Estimated by a model fitted to DFT

According to ML-predicted r2SCAN+rVV10, I4/mmm TiAl3(112) grown on I4/mmm Gd2BiO2(001) has an interfacial work of separation of 2.01 J m-2.
At the ML-predicted r2SCAN+rVV10 level, R-3m MgCN2(01-12) grown on Pnnm OsAs2(010) shows an interfacial work of separation of 0.39 J m-2.
At the ML-predicted r2SCAN+rVV10 level, Pm-3m Sr3SnO(100) grown on Cmcm BaPd(010) shows an interfacial work of separation of 0.86 J m-2.
According to ML-predicted r2SCAN+rVV10, Fm-3m PrH2(111) on I4/mmm In(110) has an interfacial work of separation of 1.2 J m-2.
According to ML-predicted r2SCAN+rVV10, R-3m CdCl2(0001) on R-3m TlErS2(0001) has an interfacial work of separation of 0.18 J m-2.
At the ML-predicted r2SCAN+rVV10 level, Pnma PtGe(001) on Pm-3m ThRh3(100) shows an interfacial work of separation of 3.9 J m-2.
According to ML-predicted r2SCAN+rVV10, C2/m NbTe2(10-1) grown on I222 Ag2BaSnSe4(001) (remark: this method failed a lab check: work of separation) has an interfacial work of separation of 0.25 J m-2.
At the ML-predicted r2SCAN+rVV10 level, P-62m Pt2Ge(10-10) on Pna21 ZnGeN2(100) (remark: this method failed a lab check: work of separation) shows an interfacial work of separation of 2.27 J m-2.